{"compound": "amorphous Te54Fe46 oxide", "method": "ML-r2SCAN with HSE06's shift", "remark": "a learned potential made the glass; this method failed a lab check", "estimated optical band gap (Tauc) [eV]": 3.56}
{"compound": "amorphous 56.1Ta₂O₅·37.4SiO₂·6.5La₂O₃", "method": "ML-r2SCAN with HSE06's shift", "remark": "a learned potential made the glass; this method failed a lab check", "estimated optical band gap (Tauc) [eV]": 4.86}